ML estimates for materials that may not exist (not calculations):

Calculations on FeN4Ir in Pmmm with ML-DFT (r2SCAN) yield a bulk modulus of 227 GPa.

With ML-DFT (r2SCAN), we obtain for tetragonal Rh18PdIr2Zn4Sc7 in P4/mmm, #123 a bulk modulus of 194 GPa.

Calculations on rhombohedral Ga2As2Se3 in R-3m, #166 with ML-r2SCAN+D4 yield a bulk modulus of 33.1 GPa.

With ML-DFT (r2SCAN), we obtain for monoclinic Mg2MoO5 (magnesium molybdenum oxide) in C2/m, #12 a bulk modulus of 64 GPa.

Calculations on orthorhombic Y6TiAl3Pt5 intermetallic in Pmma, #51 with ML-DFT (r2SCAN) yield a bulk modulus of 102 GPa.

With ML-DFT (r2SCAN), we obtain for monoclinic HgCa2TeO6 in C2/m, #12 a bulk modulus of 109 GPa.

With ML-DFT (r2SCAN), we obtain for tetragonal TiIr2O6 (titanium iridium oxide) in P4_2/mnm, #136 a bulk modulus of 279 GPa.

Calculations on monoclinic Mg2NiZn8 intermetallic in C2/c, #15 with ML-DFT (r2SCAN) yield a bulk modulus of 84 GPa.

Calculations on orthorhombic Zr20SnBi11 intermetallic in Amm2, #38 with ML-DFT (r2SCAN) yield a bulk modulus of 105 GPa.

Calculations on tetragonal Si3Ag5Sn4Pt12 in I-4m2, #119 with ML-DFT (r2SCAN) yield a bulk modulus of 160 GPa.

Calculations on MgGa3 in Pm-3m with ML-DFT (r2SCAN) yield a bulk modulus of 59 GPa.

With ML-DFT (r2SCAN), we obtain for triclinic Pt2Mg7O9 (platinum magnesium oxide) in P-1, #2 a bulk modulus of 164 GPa.